# Neural-network predictions for real and hypothetical materials (not first-principles results)

We ran ML-r²SCAN with hybrid band edges on amorphous In0.7La0.3O1.5 on SiGe3 (remark: a learned potential made the glass; this method failed a lab check) and found that its conduction band lineup (In0.7La0.3O1.5 measured from SiGe3) is -0.2 eV.
When the amorphous Ti2Y2O7–SiGe interface is calculated with ML-r²SCAN with hybrid band edges (remark: a learned potential made the glass; this method failed a lab check), the conduction band lineup (Ti2Y2O7 measured from SiGe) is 1.2 eV.
When amorphous Sm0.8Si0.2O1.6 on SiGe is calculated with ML-r²SCAN with hybrid band edges (remark: a learned potential made the glass; this method failed a lab check; 4f levels left out), the conduction band lineup (Sm0.8Si0.2O1.6 measured from SiGe) is 2.3 eV.
We ran ML-r²SCAN with hybrid band edges on the amorphous P0.9Sm0.1O2.4–Si interface (remark: a learned potential made the glass; this method failed a lab check; 4f levels left out) and found that its conduction band lineup (P0.9Sm0.1O2.4 measured from Si) is 4.0 eV.
When the amorphous Dy0.9Ga0.1O1.29N0.14–GaN interface is calculated with ML-r²SCAN with hybrid band edges (remark: a learned potential made the glass; this method failed a lab check; 4f levels left out), the conduction band lineup (Dy0.9Ga0.1O1.29N0.14 measured from GaN) is 1.2 eV.
When the amorphous Mg0.8Nb0.2O1.11N0.12–single-layer WS2 interface is calculated with ML-r²SCAN with hybrid band edges (remark: a learned potential made the glass; this method failed a lab check), the conduction band lineup (Mg0.8Nb0.2O1.11N0.12 measured from WS2) is 2.3 eV.
We ran ML-r²SCAN with hybrid band edges on the amorphous Sr0.8Al0.2O0.8N0.2–GaN interface (remark: a learned potential made the glass; this method failed a lab check) and found that its conduction band lineup (Sr0.8Al0.2O0.8N0.2 measured from GaN) is 0.6 eV.
We ran ML-r²SCAN with hybrid band edges on the amorphous Si0.7Nd0.3O1.85–Si interface (remark: a learned potential made the glass; this method failed a lab check; 4f levels left out) and found that its conduction band lineup (Si0.7Nd0.3O1.85 measured from Si) is 2.4 eV.
We ran ML-r²SCAN with hybrid band edges on the amorphous La0.6Hf0.4O1.7–GaN interface (remark: a learned potential made the glass; this method failed a lab check) and found that its conduction band lineup (La0.6Hf0.4O1.7 measured from GaN) is 1.8 eV.
We ran ML-r²SCAN with hybrid band edges on amorphous Ca2Tm2O5 on GaN (remark: a learned potential made the glass; this method failed a lab check; 4f levels left out) and found that its conduction band lineup (Ca2Tm2O5 measured from GaN) is 1.3 eV.
When the amorphous La0.8Mg0.2O1.4–InGaAs2 interface is calculated with ML-r²SCAN with hybrid band edges (remark: a learned potential made the glass; this method failed a lab check), the conduction band lineup (La0.8Mg0.2O1.4 measured from InGaAs2) is 2.8 eV.
When the amorphous Hf2La2O7–GaAs interface is calculated with ML-r²SCAN with hybrid band edges (remark: a learned potential made the glass; this method failed a lab check), the conduction band lineup (Hf2La2O7 measured from GaAs) is 2.1 eV.